Surrogate-model predictions

ML-r2SCAN+rVV10 predicts that Pm-3m TbHg(100) on Pnma Sn2S3(001) (remark: this method failed a lab check: work of separation) has a work of separation W_sep of 4.02 J/m2.
ML-r2SCAN+rVV10 predicts that cubic YPt3(100) grown on cubic ScPd3(110) has a work of separation W_sep of 4.2 J/m2.
ML-r2SCAN+rVV10 predicts that Fm-3m YP(100) on I-42d MgSiAs2(110) (remark: this method failed a lab check: work of separation) has a work of separation W_sep of 0.93 J/m2.
ML-r2SCAN+rVV10 gives cubic MgAg(110) grown on cubic antiperovskite Ca3PN(110) (remark: this method failed a lab check: work of separation) a work of separation W_sep of 0.96 J/m2.
ML-r2SCAN+rVV10 gives P42/mnm RuO2(100) on Pnma YF3(111) (remark: this method failed a lab check: work of separation) a work of separation W_sep of 0.79 J/m2.
ML-r2SCAN+rVV10 predicts that NaCl-type NdSb(100) grown on orthorhombic PbCl2(001) (remark: this method failed a lab check: work of separation) has a work of separation W_sep of 0.42 J/m2.
ML-r2SCAN+rVV10 predicts that Fm-3m Pt(100) on F-43m AlAs(111)B (remark: this method failed a lab check: work of separation) has a work of separation W_sep of 3.36 J/m2.
ML-r2SCAN+rVV10 predicts that orthorhombic PtGe2(101) grown on hexagonal Be(0001) has a work of separation W_sep of 2.47 J/m2.
ML-r2SCAN+rVV10 predicts that cubic RhSi(100) grown on tetragonal NbTe4(100) has a work of separation W_sep of 0.99 J/m2.
ML-r2SCAN+rVV10 predicts that Ce(001) on ZrSiO4(100) (zircon structure) (remark: this method failed a lab check: a work of adhesion's change between two substrates) has a work of separation W_sep of 1.74 J/m2.
ML-r2SCAN+rVV10 gives rhombohedral BiI3(0001) grown on trigonal Ge2Sb2Te5(0001) a work of separation W_sep of 0.27 J/m2.
ML-r2SCAN+rVV10 gives P4/mbm Hf3Si2(110) on Im-3m Li(110) a work of separation W_sep of 2.18 J/m2.
ML-r2SCAN+rVV10 gives Bi(0001) on an AlF3(11−20) substrate (remark: this method failed a lab check: a work of adhesion's change between two substrates) a work of separation W_sep of 0.21 J/m2.
ML-r2SCAN+rVV10 predicts that Pm-3m NdZn(100) on I4/mmm TiAl3(001) has a work of separation W_sep of 3.16 J/m2.
ML-r2SCAN+rVV10 gives fcc Pd(100) grown on tetragonal CdGeAs2(101) (remark: this method failed a lab check: work of separation) a work of separation W_sep of 2.46 J/m2.
ML-r2SCAN+rVV10 gives L10 MnPt(101) grown on B2 PrMg(111) a work of separation W_sep of 3.01 J/m2.
ML-r2SCAN+rVV10 gives rhombohedral LaAlO3(01-12) grown on tetragonal BaSe3(001) a work of separation W_sep of 0.9 J/m2.
ML-r2SCAN+rVV10 gives Cmcm Fe3Al2Si4(010) on Fd-3m ZnAl2S4(110) (remark: this method failed a lab check: work of separation) a work of separation W_sep of 1.51 J/m2.
ML-r2SCAN+rVV10 gives Pnma HfSi(001) on Pm-3m Sr3SnO(100) a work of separation W_sep of 1.43 J/m2.
ML-r2SCAN+rVV10 gives cubic YPt3(100) grown on orthorhombic Cu2GeTe3(010) a work of separation W_sep of 2.24 J/m2.
ML-r2SCAN+rVV10 gives Pmmn RuB2(110) on Fm-3m Al(100) a work of separation W_sep of 2.81 J/m2.
ML-r2SCAN+rVV10 predicts that fcc Co(100) grown on cubic ZrRu(111) has a work of separation W_sep of 4.06 J/m2.
ML-r2SCAN+rVV10 predicts that fcc Pt(110) grown on orthorhombic Ag2SO4(001) (remark: this method failed a lab check: work of separation) has a work of separation W_sep of 1.57 J/m2.
ML-r2SCAN+rVV10 predicts that F-43m NiMnSb(100) on P4/nmm LaCuOSe(102) (remark: this method failed a lab check: work of separation) has a work of separation W_sep of 1.68 J/m2.
ML-r2SCAN+rVV10 gives hexagonal AuSn(10-10) grown on tetragonal Nb4N5(100) a work of separation W_sep of 1.37 J/m2.
ML-r2SCAN+rVV10 predicts that rock-salt LiF(100) grown on tetragonal AgIn5Se8(001) has a work of separation W_sep of 0.25 J/m2.
ML-r2SCAN+rVV10 gives NiAs-type RhTe(10-11) grown on orthorhombic RuSb2(010) (remark: this method failed a lab check: work of separation) a work of separation W_sep of 1.58 J/m2.
ML-r2SCAN+rVV10 predicts that hexagonal ZnO(10-10) grown on hexagonal AlN(11-20) has a work of separation W_sep of 2.15 J/m2.
ML-r2SCAN+rVV10 predicts that orthorhombic LaRh(001) grown on α-Ta(100) has a work of separation W_sep of 3.45 J/m2.
ML-r2SCAN+rVV10 predicts that tetragonal HfO2(001) grown on cubic Y2Ti2O7(100) has a work of separation W_sep of 2.1 J/m2.
ML-r2SCAN+rVV10 gives fcc Cu(100) grown on hexagonal Mg(10-10) a work of separation W_sep of 2.43 J/m2.
ML-r2SCAN+rVV10 predicts that MoSi2-type OsAl2(001) grown on rhombohedral SmSI(0001) has a work of separation W_sep of 0.42 J/m2.